* MgS2O7 (P-1, no. 2): ML-DFT-r2SCAN ion-clamped dielectric constant 2.21
* Ge2Pd3Se8 (Pbam, no. 55): ML-DFT-r2SCAN ion-clamped dielectric constant 11.1
* Wadsley–Roth Nb9O21(VO4): ML-DFT-HSE06 ion-clamped dielectric constant 4.81
* AsNbO4 (Pnma, no. 62): ML-r2SCAN and r2SCAN+rVV10 ion-clamped dielectric constant 4.72
* CdInPSe (R3m, no. 160): ML-DFT-HSE06 ion-clamped dielectric constant 7.67
* Ga2TeSe (P63mc, no. 186): ML-DFT-r2SCAN ion-clamped dielectric constant (r²SCAN) 7.71
* PbAlF7 (P21, no. 4): ML-DFT-r2SCAN ion-clamped dielectric constant (r²SCAN) 2.58
* Be23Si5N22 (P21/c, no. 14): ML-DFT-r2SCAN ion-clamped dielectric constant (r²SCAN) 4.29
* MgBa4O5 (Immm, no. 71): ML-r2SCAN+U and HSE06 ion-clamped dielectric constant 3.73
* BiGaTe3 (Ama2, no. 40): ML-DFT-HSE06 ion-clamped dielectric constant 11.1
* VAsO4 (Cmcm, no. 63): ML-DFT-HSE06 ion-clamped dielectric constant 3.94
* Tl3InSb2Te2Se4 (P-3m1): ML-DFT-r2SCAN ion-clamped dielectric constant 18.7
* NaTlTiO4 (P4/nmm, no. 129): ML-DFT-r2SCAN ion-clamped dielectric constant 4.73
* CaRhGa3S7 (P21/c): ML-DFT-HSE06 ion-clamped dielectric constant 6.07
* Au2P2S6 (R-3m, no. 166): ML-DFT-r2SCAN ion-clamped dielectric constant (r²SCAN) 6.33
* Ac2Hf4O11 (P2, no. 3): ML-r2SCAN and HSE06 ion-clamped dielectric constant 3.95
* Pa2Mo2O11 (R-3m, no. 166): ML-DFT-r2SCAN ion-clamped dielectric constant (r²SCAN) 3.59
* AgSc(SeO4)2 (R-3): ML-PBEsol+U ion-clamped dielectric constant 3.56
* KSnP (P1, no. 1): ML-r2SCAN+rVV10 and HSE06 ion-clamped dielectric constant 7.78
* KSi2BO6 (P212121): ML-DFT-HSE06 ion-clamped dielectric constant 2.39
* Ta6NiPtO18 (P2/c, no. 13): ML-DFT-r2SCAN ion-clamped dielectric constant 5.64
* YVO4 (I41/a, no. 88): ML-DFT-r2SCAN ion-clamped dielectric constant (r²SCAN) 4.64
* Li3Mn4O12 (P1, no. 1): ML-HSE06, on the structure from r2SCAN ion-clamped dielectric constant 5.27
* BeIn2O4 (P-3m1, no. 164): ML-DFT-r2SCAN ion-clamped dielectric constant (r²SCAN) 4.04